- In0.5Ga0.5As0.1875Sb0.8125/GaP0.0625Sb0.9375 on GaAs0.25Sb0.75(001): ML-HSE06 with spin–orbit coupling (remark: this method failed a lab check) valence band offset of the first layer with respect to the second layer 0.10 eV
- interface of AlAs with GaSb0.375P0.625 grown on AlAs0.8125P0.1875(001): ML-HSE06 with spin–orbit coupling (remark: this method failed a lab check) valence band offset of the first layer with respect to the second layer -0.92 eV
- Al0.8125Ga0.1875P/GaAs0.125P0.875 on GaAs(001): ML-HSE06 with spin–orbit coupling (remark: this method failed a lab check) valence band offset of the first layer with respect to the second layer -0.55 eV
- interface of Ga0.375In0.625As with InP grown on GaAs(001): ML-HSE06 with spin–orbit coupling (remark: this method failed a lab check) valence band offset of the first layer with respect to the second layer 0.52 eV
- interface of Al0.4375Ga0.5625As0.6875P0.3125 with Al0.375In0.625As grown on Ge(110): ML-HSE06 with spin–orbit coupling (remark: this method failed a lab check) valence band offset of the first layer with respect to the second layer -0.43 eV
- interface of Ga0.3125In0.6875As with In0.4375Ga0.5625As0.8125Sb0.1875 grown on MgS0.75Te0.25(001): ML-HSE06 with spin–orbit coupling (remark: this method failed a lab check) valence band offset of the first layer with respect to the second layer -0.19 eV
- Mg0.125Zn0.875O/In0.125Al0.1875Ga0.6875N on GaN(10−10): ML-HSE06 with spin–orbit coupling (remark: this method failed a lab check) valence band offset of the first layer with respect to the second layer -0.04 eV
- interface of CdTe0.25Se0.75 with CdS0.125Se0.25Te0.625 grown on CdSe(001): ML-HSE06 with spin–orbit coupling (remark: this method failed a lab check) valence band offset of the first layer with respect to the second layer -0.30 eV
- interface of GaAs with Mg0.3125Zn0.6875Se grown on In0.3125Al0.6875As(001): ML-HSE06 with spin–orbit coupling (remark: this method failed a lab check) valence band offset of the first layer with respect to the second layer 1.22 eV
- interface of In0.1875Al0.125Ga0.6875As0.625P0.375 with GaAs grown on GaAs(110): ML-HSE06 with spin–orbit coupling (remark: this method failed a lab check) valence band offset of the first layer with respect to the second layer -0.20 eV
- interface of Ga0.5625In0.4375P with AlP0.75As0.25 grown on In0.125Al0.875As(001): ML-HSE06 with spin–orbit coupling (remark: this method failed a lab check) valence band offset of the first layer with respect to the second layer 0.31 eV
- interface of Ge with Al0.875In0.125P grown on Si0.96875Sn0.03125(001): ML-HSE06 with spin–orbit coupling (remark: this method failed a lab check) valence band offset of the first layer with respect to the second layer 1.68 eV